Surrogate-model predictions

According to ML-estimated r2SCAN+rVV10, tetragonal La2BiO2(101)/cubic Ag(110) has an ideal work of separation of 1.23 J m-2.
At the ML-estimated r2SCAN+rVV10 level, I-42m Cu2CdGeTe4(110) on R-3m Ca2AsI(10-14) shows an ideal work of separation of 0.66 J m-2.
At the ML-estimated r2SCAN+rVV10 level, Pm-3m Sr3SnO(100) on I41md NbP(001) shows an ideal work of separation of 2.14 J m-2.
According to ML-estimated r2SCAN+rVV10, Fm-3m Au(100) on F-43m AlSb(111)B (remark: this method failed a lab check: work of separation) has an ideal work of separation of 1.87 J m-2.
According to ML-estimated r2SCAN+rVV10, orthorhombic Cu3Al(100)/orthorhombic GdAlO3(110) (remark: this method failed a lab check: work of separation) has an ideal work of separation of 1.25 J m-2.
At the ML-estimated r2SCAN+rVV10 level, P-4m2 Ga2AsP(100) [zincblende (110)] on Pm-3m KMgH3(100) shows an ideal work of separation of 0.74 J m-2.
At the ML-estimated r2SCAN+rVV10 level, cubic HfMo2(110)/orthorhombic LaFeO3(100) (remark: this method failed a lab check: work of separation) shows an ideal work of separation of 3.01 J m-2.
At the ML-estimated r2SCAN+rVV10 level, tetragonal Nb4N5(100)/cubic YSb(100) shows an ideal work of separation of 1.41 J m-2.
According to ML-estimated r2SCAN+rVV10, Pm-3n Nb3Au(110) on Pm-3m PdCu3(110) has an ideal work of separation of 4.67 J m-2.
According to ML-estimated r2SCAN+rVV10, Cmc21 WP2(010) on P63mc ZnO(10-10) (remark: this method failed a lab check: work of separation) has an ideal work of separation of 1.39 J m-2.
According to ML-estimated r2SCAN+rVV10, Pbcn Rh2O3(100) on Pna21 MgGeN2(010) has an ideal work of separation of 3.29 J m-2.
At the ML-estimated r2SCAN+rVV10 level, cubic Yb(110)/cubic NdPt2(110) shows an ideal work of separation of 2.82 J m-2.
According to ML-estimated r2SCAN+rVV10, hexagonal Mg(10-10)/orthorhombic Zn2SnO4(101) [spinel (111)] (remark: this method failed a lab check: work of separation) has an ideal work of separation of 2.05 J m-2.
At the ML-estimated r2SCAN+rVV10 level, Pm-3m TbZn(110) on C2/m CoGe(110) shows an ideal work of separation of 3 J m-2.
At the ML-estimated r2SCAN+rVV10 level, the Cd(0001)/LaScO3(010) interface (remark: this method failed a lab check: a work of adhesion's change between two substrates) shows an ideal work of separation of 1.11 J m-2.
At the ML-estimated r2SCAN+rVV10 level, rhombohedral CsICl2(01-12)/GaSe(0001) [P63/mmc] shows an ideal work of separation of 0.16 J m-2.
According to ML-estimated r2SCAN+rVV10, cubic Nb3Au(110)/rhombohedral KLaS2(10-14) (remark: this method failed a lab check: work of separation) has an ideal work of separation of 1.51 J m-2.
At the ML-estimated r2SCAN+rVV10 level, Pnnm CrB4(001) on Fdd2 PtF4(100) (remark: this method failed a lab check: work of separation) shows an ideal work of separation of 2.83 J m-2.
According to ML-estimated r2SCAN+rVV10, R-3m RbDyS2(10-14) on P63mc CdS(10-10) has an ideal work of separation of 0.61 J m-2.
At the ML-estimated r2SCAN+rVV10 level, tetragonal LaOF(001)/hexagonal SrAgP(10-14) shows an ideal work of separation of 1.25 J m-2.
According to ML-estimated r2SCAN+rVV10, Cmc21 K2Se3(010) on P4/nmm SmSF(001) has an ideal work of separation of 0.5 J m-2.
At the ML-estimated r2SCAN+rVV10 level, hexagonal Ti5Si3(10-10)/cubic Cu(100) shows an ideal work of separation of 3.87 J m-2.
At the ML-estimated r2SCAN+rVV10 level, tetragonal Cr5B3(101)/TiO2(112) [I41/amd] (remark: this method failed a lab check: work of separation) shows an ideal work of separation of 2.36 J m-2.
At the ML-estimated r2SCAN+rVV10 level, trigonal CdAs2O6(10-10)/cubic Rb2Se(110) shows an ideal work of separation of 0.89 J m-2.
According to ML-estimated r2SCAN+rVV10, Ce(001) on LaGaO3(100) (orthorhombic perovskite structure) (remark: this method failed a lab check: a work of adhesion's change between two substrates) has an ideal work of separation of 2.65 J m-2.
At the ML-estimated r2SCAN+rVV10 level, cubic Au(111)/cubic Mo3Ga(100) shows an ideal work of separation of 3.3 J m-2.
According to ML-estimated r2SCAN+rVV10, cubic NiMnSb(111)/cubic Nb3Ge(111) has an ideal work of separation of 3.68 J m-2.
According to ML-estimated r2SCAN+rVV10, Fm-3m HgPo(100) on Pm-3m Ni3Si(100) has an ideal work of separation of 2.74 J m-2.
According to ML-estimated r2SCAN+rVV10, orthorhombic CaTi2O4(001)/cubic Yb(111) has an ideal work of separation of 1.54 J m-2.
At the ML-estimated r2SCAN+rVV10 level, R-3 Mo3Te4(01-12) on I-42d SiO2(001) (remark: this method failed a lab check: work of separation) shows an ideal work of separation of 0.67 J m-2.
At the ML-estimated r2SCAN+rVV10 level, TiSi2(010) [Cmcm]/cubic ScB12(110) shows an ideal work of separation of 3.92 J m-2.
At the ML-estimated r2SCAN+rVV10 level, I4/mcm CuAl2(211) on P-4m2 InGaSb2(100) [zincblende (110)] (remark: this method failed a lab check: work of separation) shows an ideal work of separation of 1.12 J m-2.